Rough figures, taken from calculations and perturbed at random

Task: estimate the approximate HSE06 result for the (V_Se–V_W) defect complex in 2H-tungsten diselenide (remark: v_Se–v_W(-3) may not be converged; the host may rearrange around v_Se–v_W(-2)).
Answer: ε(2-/3-) − Ev 1.41 eV

Q: What does approximate HSE06 give for Bi on Si's site next to interstitial C in diamond cubic Si [Fd-3m] (remark: the host may rearrange around Bi_Si–C_i(0))?
A: The association energy (neutral defects, positive means attraction) is 0.9 eV.